Surrogate-model predictions for known or invented materials (not calculations)

| formula | space group | theory | result |
|---|---|---|---|
| single-layer α-In$_{2}$Se$_{3}$ (tetrahedral In down) supported on Bi(0001) | - | ML-r²SCAN+rVV10 | unrelaxed work of separation 0.2 J/m² |
| rhombohedral cesium rubidium gold phosphide (CsRb$_{2}$Au$_{3}$P$_{2}$) | R-3m, #166 | ML-r²SCAN | static dielectric constant 12 |